# Learned estimates of DFT results for known or invented materials

With ML-HSE06 hybrid DFT, we obtain for AlTaO3 in P2_1/m an electronic contribution to the dielectric constant of 4.83.
With ML-r2SCAN meta-GGA, we obtain for YBi3O6 in P2 an electronic dielectric permittivity εel (r2SCAN meta-GGA) of 5.21.
With ML-HSEsol, we obtain for ordered ZnTe0.25S0.75 in Pmn2_1 an electronic contribution to the dielectric constant of 5.78.
Calculations on La2Lu2TiSiO10 in P-1 with ML-HSE06 hybrid DFT yield an electronic contribution to the dielectric constant of 3.75.
Calculations on La4CoZrS8 in P2/m with ML-HSE06 hybrid DFT yield an electronic contribution to the dielectric constant of 7.42.
Calculations on ThOS in P-1 with ML-r2SCAN meta-GGA yield an electronic contribution to the dielectric constant of 6.20.
With ML-r2SCAN meta-GGA, we obtain for As4Se3 in Pnma an electronic dielectric permittivity εel (r2SCAN meta-GGA) of 6.49.
With ML-HSE06 hybrid DFT, we obtain for Sc6Al2SiO14 in P3 an electronic contribution to the dielectric constant of 3.70.
Calculations on Ta2FeCuSi3O13 in P-42_1m with ML-HSE06, on the structure from r2SCAN+U yield an electronic contribution to the dielectric constant of 3.71.
With ML-r2SCAN meta-GGA, we obtain for TlPbZrNbO6 in R3m an electronic contribution to the dielectric constant of 6.14.
Calculations on Ba2TaO3N in Cmcm with ML-HSE06 hybrid DFT yield an electronic contribution to the dielectric constant of 5.02.
With ML-HSE06 hybrid DFT, we obtain for V2O3(OH)2 in C2/m an electronic contribution to the dielectric constant of 4.91.
With ML-r2SCAN meta-GGA, we obtain for Al2Re2Bi2O13 in P-6m2 an electronic dielectric permittivity εel (r2SCAN meta-GGA) of 4.76.
Calculations on Cs2KAl(GaH4)6 in Fm-3 with ML-r2SCAN meta-GGA yield an electronic contribution to the dielectric constant of 2.77.
Calculations on GdInO3 in P2_1 with ML-r2SCAN+U and HSE06 yield an electronic contribution to the dielectric constant of 4.02.
With ML-HSE06 hybrid DFT, we obtain for InAlGeS in I2_12_12_1 an electronic contribution to the dielectric constant of 9.5.